Formula  Space group  Method  Electronic permittivity
orthorhombic CuMn$_2$O$_{13}$P$_2$Se$_2$  Pmn2$_1$  ML-hybrid DFT (HSE06)  3.39
monoclinic F$_6$Na$_3$Nb$_2$O$_6$Ta  Pc  ML-DFT (r2SCAN)  3.33